Surrogate-model predictions for possibly hypothetical materials (not calculations):

Calculations on AuSn deposited on GaN(10-10) with ML-r²SCAN with HSE06 band edges (remark: this method failed a lab check) yield a Φ_Bn of 1.0 eV.
Calculations on NbIr deposited on AlGaN2(000-1) with ML-r²SCAN with HSE06 band edges (remark: this method failed a lab check) yield a Φ_Bn of 1.6 eV.
Calculations on ZrOs on c-BN(110) with ML-r²SCAN with HSE06 band edges (remark: this method failed a lab check) yield a Φ_Bn of 2.9 eV.
Calculations on ErH2 deposited on InGaAs2(110) with ML-r²SCAN with HSE06 band edges (remark: this method failed a lab check; 4f levels left out) yield a Φ_Bn of -0.2 eV.